Values estimated by a neural network for materials that may not exist (not simulated directly):

ML-r2SCAN+rVV10 run on TiIr3(110) on top of CuSbS2(001) finished: minimum atom–atom distance between film and substrate = 2.27 Å
ML-r2SCAN+rVV10 run on Fm-3m Na2S(111) on R-3c Ga2O3(0001) finished: minimum atom–atom distance between film and substrate = 2.26 Å